{"compound": "Mg2MnF6", "space_group": "P4_2/mnm", "system": "(210) facet", "method": "ML-r²SCAN+U", "surface energy γ [J/m^2]": 0.80}